# Predictions of a model fitted to DFT for materials that may not exist (not simulated directly)

monoclinic Er3Ta14Zn11Si11 (erbium tantalum zinc silicide) (space group P21/m, #11)
functional: ML-r²SCAN
Poisson ratio: 0.258